Estimated by a model fitted to DFT

Compound	Space group	Case	Functional	Migration barrier [eV]
BeO	P6<sub>3</sub>mc	Ga<sub>i</sub> diffusion, wurtzite, +3 charge state	ML-hybrid DFT (HSE06)	1.68
GaAs	F-43m	Ga-vacancy-assisted migration of Ga-site Ba, zinc-blende, -4 charge state	surrogate DFT (r2SCAN)	2.48
C	Fd-3m	S<sub>i</sub> diffusion, diamond-cubic, -2 charge state	ML-DFT (r2SCAN)	4.28
ZrO<sub>2</sub>	P2<sub>1</sub>/c	Nb<sub>i</sub> diffusion, monoclinic, +5 charge state	ML-predicted DFT (r2SCAN)	2.18
SiC	P63mc	N migration by the vacancy mechanism, 4H, on Si's site, paired with a vacancy of Si, charge +3	ML-estimated DFT (r2SCAN)	6.22
ZnTe	F-43m	C migration by the vacancy mechanism, zinc-blende, on Te's site, paired with a vacancy of Te, charge -2	ML-DFT (r2SCAN)	2.09
BAs	F-43m	O<sub>i</sub> diffusion, zinc-blende, -2 charge state	ML-estimated hybrid DFT (HSE06)	1.87
AlAs	F-43m	As-vacancy-assisted migration of As-site N, zinc-blende, +1 charge state	ML-predicted DFT (r2SCAN)	2.67